Calculated results with some random noise added

Task: estimate the approximate HSE06 result for Zn on Ga's site next to interstitial H in InGaZnO4 (space group P2/m) (an ordered alloy).
Answer: binding energy (positive if they attract) (Zn_Ga(-1) + H_i(+1) → Zn_Ga–H_i(0)) 0.55 eV

Task: estimate the approximate HSE06 result for the C_O-Sc_Zr associate in monoclinic zirconia.
Answer: transition level above valence band (+1/-3) 2.95 eV

Q: What does approximate HSE06 give for Al on Si's site next to Al on Si's site in alpha-quartz SiO2 (space group P3221)?
A: The binding energy (positive if they attract) (Fermi level at mid-gap) is -1.14 eV.

Task: estimate the approximate HSE06 result for Mg on C's site next to Sn on C's site in C (space group Fd-3m).
Answer: transition level above valence band (0/-1) 4.74 eV

Task: estimate the approximate HSE06 result for the H_i-H_i associate in zinc-blende Si0.5Ge0.5 (an ordered alloy).
Answer: binding energy (positive if they attract) (H_i(-1) + H_i(+1) → H_i–H_i(0)) 1.86 eV

Task: estimate the approximate r²SCAN result for In interstitial migration in zircon-type hafnium silicate (space group I41/amd, no. 141) (q=+3).
Answer: migration barrier (along [0 0 1]) 0.61 eV

Q: What does approximate HSE06 give for the F_O-F_O associate in rutile germanium dioxide?
A: The binding energy (positive if they attract) (Fermi level at the conduction band's bottom) is -0.33 eV.

Q: What does approximate HSE06 give for the Ge_Ga-Ge_Ga associate in beta-gallium oxide (space group C2/m, no. 12) (remark: at or just beyond a band edge in HSE06)?
A: The transition level above valence band (+2/0) is 4.15 eV.

Q: What does approximate HSE06 give for Li on Ga's site next to S on N's site in wurtzite GaN (space group P63mc)?
A: The transition level above valence band (0/-1) is 0.8 eV.

Task: estimate the approximate HSE06 result for the O_i-O_i associate in diamond-cubic germanium (space group Fd-3m, no. 227).
Answer: binding energy (positive if they attract) (Fermi level at the valence band's top) 0.48 eV

Task: estimate the approximate r²SCAN result for Cu migration by the interstitial mechanism in Al2O3 (space group C2/m) (θ-phase, charge +1).
Answer: migration barrier (along [0 1 0]) 0.08 eV

Task: estimate the approximate HSE06 result for the F_O-N_O associate in hexagonal lanthanum oxide (space group P-3m1, no. 164) (remark: F_O–N_O(+3) has rearranged away from the named sites; the host may rearrange around F_O–N_O(+3); F_O–N_O(+2) has rearranged away from the named sites; the host may rearrange around F_O–N_O(+2)).
Answer: transition level above valence band (+3/+2) 1.85 eV